Machine-learning estimates, not calculations

When I interstitial migration in hexagonal BN (space group P6₃/mmc, #194) (1+ charge state) is calculated with estimated HSE06, the migration barrier is 0.24 eV.
When C on the Si site neighboring Te on the N site in β-Si₃N₄ (space group P6₃/m, #176) is calculated with ML-estimated HSE06, the binding energy Eb ((C_Si-Te_N)²⁺ formed from C_Si⁺ + Te_N⁺, positive means attraction) is 1.93 eV.
We ran estimated HSE06 on As on In's site next to interstitial F in zinc-blende InP (space group F-43m) and found that its binding energy Eb ((As_In-Fᵢ)⁰ formed from As_In⁺ + Fᵢ⁻, positive means attraction) is 0.52 eV.
We ran ML-predicted HSE06 on Ag on the Si site neighboring an O interstitial in α-quartz SiO₂ (space group P3₂21, #154) and found that its binding energy Eb ((Ag_Si-Oᵢ)⁺ formed from Ag_Si⁰ + Oᵢ⁺, positive means attraction) is 2.46 eV.